Learned estimates of DFT results for materials that may not exist (not simulated directly).

* Ho2ScAgGe2Se8 [Pnnm]: ML-r²SCAN+D4 modulus of rigidity (G) 24.1 GPa
* Ba2HfTaZn2N4 [P63mc]: ML-r²SCAN+rVV10 modulus of rigidity (G) 50 GPa
* tetragonal Cr2Fe9Ge3N6 [P-4m2, no. 115]: ML-DFT (PBEsol) modulus of rigidity (G) 97 GPa
* cubic Li3Mn6AlSi2 [F-43m, no. 216]: ML-r2SCAN meta-GGA modulus of rigidity (G) 60 GPa
* ScYS2 [R-3m]: ML-r²SCAN+rVV10 modulus of rigidity (G) 55 GPa
* Ti2CrRh [P4/mmm]: ML-r2SCAN meta-GGA modulus of rigidity (G) 81 GPa
* Ra2PoOsO6 [P1]: ML-r2SCAN meta-GGA modulus of rigidity (G) 34.2 GPa
* tetragonal Zr3Cu2Ag2Au4 [P-4, no. 81]: ML-r2SCAN meta-GGA modulus of rigidity (G) 45.8 GPa
* orthorhombic Mg5O4S [Cmc21, no. 36]: ML-r2SCAN meta-GGA modulus of rigidity (G) 45.8 GPa
* monoclinic MnZrSb [C2/m, no. 12]: ML-r²SCAN+rVV10 modulus of rigidity (G) 46.0 GPa
* Nb3Cu2Al2 [P-6m2]: ML-r²SCAN+U modulus of rigidity (G) 78 GPa
* orthorhombic Sr3(PO4)2 [Cmce, no. 64]: ML-r2SCAN meta-GGA modulus of rigidity (G) 43.4 GPa
* trigonal V2InNi26Sb7 [P3m1, no. 156]: ML-r2SCAN meta-GGA modulus of rigidity (G) 64 GPa
* tetragonal Sr3CoON2 [P4/mmm, no. 123]: ML-r2SCAN meta-GGA modulus of rigidity (G) 47.6 GPa
* tetragonal Mo4OsSi3 [I4/mcm, no. 140]: ML-r2SCAN meta-GGA modulus of rigidity (G) 117 GPa
* tetragonal Mn4ZnGa5 [P4/m, no. 83]: ML-r2SCAN meta-GGA modulus of rigidity (G) 57 GPa
* Ca2LaCuF8 [C2/c]: ML-r2SCAN meta-GGA modulus of rigidity (G) 29.8 GPa
* tetragonal LaRu2C2 [I4/mmm, no. 139]: ML-r2SCAN meta-GGA modulus of rigidity (G) 70 GPa
* Ti2Ru3Sn [P4/mmm]: ML-r2SCAN meta-GGA modulus of rigidity (G) 111 GPa
* BaPdIr2 [Cmcm]: ML-r2SCAN meta-GGA modulus of rigidity (G) 39.8 GPa
* ErNi3Hg3Pt3 [Cmcm]: ML-r2SCAN meta-GGA modulus of rigidity (G) 38.1 GPa
* tetragonal AsCr2Pt [P4/nmm, no. 129]: ML-r2SCAN meta-GGA modulus of rigidity (G) 47.0 GPa
* hexagonal CsBeVS3 [P63/mmc, no. 194]: ML-r2SCAN meta-GGA modulus of rigidity (G) 26.8 GPa
* tetragonal Sc3MgPd12 [P4/mmm, no. 123]: ML-r2SCAN meta-GGA modulus of rigidity (G) 55 GPa